Estimated by a model fitted to DFT

P63/mcm Sc5Ge3(0001) on Fm-3m NiSi2(111); ML-r2SCAN+rVV10; ideal work of separation (W_sep): 2.8 J m-2
Pm-3n Nb3Ge(110) on Pm-3m SrMnO3(110); ML-r2SCAN+rVV10 (remark: this method failed a lab check: work of separation); ideal work of separation (W_sep): 3.6 J m-2
Fm-3m Rh(100) on P63/mmc WS2(0001); ML-r2SCAN+rVV10 (remark: this method failed a lab check: work of separation); ideal work of separation (W_sep): 1.8 J m-2
tetragonal PdHg(111) on C11b TaNi₂(001); ML-r2SCAN+rVV10; ideal work of separation (W_sep): 3.5 J m-2
I4/mcm Fe2B(101) on P6/mmm NbAu2(11-20); ML-r2SCAN+rVV10; ideal work of separation (W_sep): 3.8 J m-2
monoclinic MoO₂(010) on cubic Tl₂PtCl₆(100); ML-r2SCAN+rVV10 (remark: this method failed a lab check: work of separation); ideal work of separation (W_sep): 0.3 J m-2
Pm-3m FeNi3(110) on Pm-3m Ni3Si(100); ML-r2SCAN+rVV10; ideal work of separation (W_sep): 4.5 J m-2
P4/nmm PbClF(001) on Pm-3m SrTiO3(100); ML-r2SCAN+rVV10; ideal work of separation (W_sep): 0.6 J m-2